Within ML-r2SCAN+rVV10 with HSE06 band edges, substitutional F on the O site (FO) in NiO2 (No. 164) (remark: further charges may be stable) is found to have a (0/-) defect level above the top of the valence band of 1.9 eV.

Within ML-r2SCAN and HSE06, BaY2Ge3O10 (P21/m) is found to have an electronic dielectric constant of 3.1.

Within ML-r²SCAN, Ag2MgSnSe4 (No. 82) (temperature: 300) is found to have an average lattice thermal conductivity κ_L at 300 K without isotope scattering (Boltzmann transport equation, r2SCAN) of 0.6 W m-1 K-1.

Within ML-HSE, the VIn2F6 (1-10) surface (No. 2) (from the bulk band edges) is found to have an IP of 5.5 eV.

Within ML-r2SCAN+rVV10, amorphous HfO2-SnO2-ZnO (molar ratio 58:23:19) (remark: a learned potential made the glass) is found to have a formation energy relative to the pure elements of -2.9 eV atom⁻¹.

Within an ML model of an optimally tuned hybrid with spin-orbit coupling, Sb2O3 (No. 126) is found to have an estimated energy band gap of 3.7 eV.

Zn0.8125Cd0.1875S0.0625Se0.9375/In0.6875Al0.3125P on ZnSe(001) was studied in ML-HSE06 with spin–orbit coupling (remark: this method failed a lab check), where its conduction band offset (In0.6875Al0.3125P relative to Zn0.8125Cd0.1875S0.0625Se0.9375) equals 0.4 eV.

Within ML-r²SCAN, Hg5O4H2 (No. 72) is found to have a formation energy from the elements of -0.4 eV atom⁻¹.